ML-r²SCAN+rVV10 predicts that Fm-3m Rh(111) on Fm-3m Rb2Te(111) has a shortest distance across of 2.74 Å.
ML-r²SCAN+rVV10 predicts that HfSe3(001) on a PtSn(10-10) substrate has a shortest distance across of 2.71 Å.
ML-r²SCAN+rVV10 predicts that Au(110) on a B6O(01-12) substrate has a shortest distance across of 2.13 Å.
ML-r²SCAN+rVV10 gives Fm-3m Pt(111) on Fm-3m NaBr(100) a shortest distance across of 2.75 Å.
ML-r²SCAN+rVV10 gives Ni3Se2(10-11) on a GaSe(0001) (P6_3/mmc) substrate a shortest distance across of 3.15 Å.
ML-r²SCAN+rVV10 gives PtGe(001) on an AgAlS2(101) substrate a shortest distance across of 2.31 Å.
ML-r²SCAN+rVV10 predicts that La2O2Te(103) on a ZrTe(10-11) substrate has a shortest distance across of 2.07 Å.
ML-r²SCAN+rVV10 gives La4Ti3O12(01-12) on a KCuO2(010) substrate a shortest distance across of 2.38 Å.
ML-r²SCAN+rVV10 predicts that F-43m ScPtSb(110) on Fm-3m LaN(100), fit 2 has a shortest distance across of 2.05 Å.
ML-r²SCAN+rVV10 gives Bi4Ge3O12(100) on a 6H SiC(10-10) substrate a shortest distance across of 1.57 Å.
ML-r²SCAN+rVV10 gives Pnma IrSi(101) on Fd-3m Y2Ti2O7(100) a shortest distance across of 1.63 Å.
ML-r²SCAN+rVV10 gives Pm-3m VRh3(110) on P-43m Cu3NbS4(100) a shortest distance across of 2.31 Å.
ML-r²SCAN+rVV10 gives F-43m AlP(111)B on Pnma SrGeO3(001) a shortest distance across of 1.71 Å.
ML-r²SCAN+rVV10 gives Rh(111) on a Ba2ZnAs2(110) substrate a shortest distance across of 2.46 Å.
ML-r²SCAN+rVV10 gives P63/mmc InGaO3(10-12) on Pnma Sr3SiO(100) a shortest distance across of 2.21 Å.
ML-r²SCAN+rVV10 predicts that Bi(01-12) on a cubic CdS(110) substrate has a shortest distance across of 3.00 Å.
ML-r²SCAN+rVV10 predicts that C2/m CuNbO3(021) on Fm-3m TaN(100) has a shortest distance across of 1.96 Å.
ML-r²SCAN+rVV10 gives NbSb2(001) on a WC(10-10) substrate a shortest distance across of 2.10 Å.
ML-r²SCAN+rVV10 predicts that Cu2GeTe3(101) on a BeSe(110) substrate, coincidence cell 2 has a shortest distance across of 2.39 Å.
ML-r²SCAN+rVV10 predicts that rhombohedral InSe(0001) on a HfSiO4(110) substrate has a shortest distance across of 3.13 Å.
ML-r²SCAN+rVV10 predicts that TiAl(101) on a LaRh2(111) substrate has a shortest distance across of 2.46 Å.
ML-r²SCAN+rVV10 gives YInO3(11-20) on a rhombohedral BaTiO3(11-20) substrate a shortest distance across of 2.02 Å.
ML-r²SCAN+rVV10 gives Y2O3(110) on a ScF3(110) substrate a shortest distance across of 1.98 Å.
ML-r²SCAN+rVV10 predicts that Fe3Si(110) on a LaScO3(001) substrate has a shortest distance across of 1.91 Å.
ML-r²SCAN+rVV10 predicts that BaF2(110) on a MoP2(021) substrate has a shortest distance across of 2.17 Å.
ML-r²SCAN+rVV10 gives P4/mmm K2PtCl4(001) on P42/mnm SnO2(100) a shortest distance across of 2.77 Å.
ML-r²SCAN+rVV10 predicts that Fm-3m Ag(111) on Fm-3m MgSe(100) has a shortest distance across of 2.82 Å.
ML-r²SCAN+rVV10 predicts that SrO(100) on an InGaSb2(100) [zincblende (110)] substrate has a shortest distance across of 2.02 Å.
ML-r²SCAN+rVV10 predicts that P21/c MoO2(100) on P21 Te2O5(10-1) has a shortest distance across of 1.89 Å.
ML-r²SCAN+rVV10 predicts that AlB2-type YSi2(11-20) on a LiNbO2(0001) substrate has a shortest distance across of 2.60 Å.
ML-r²SCAN+rVV10 gives Ti5Si4(001) on a P(010) substrate a shortest distance across of 2.31 Å.
ML-r²SCAN+rVV10 predicts that LiNbO2(0001) on a BeGeO3(0001) (R-3) substrate has a shortest distance across of 1.85 Å.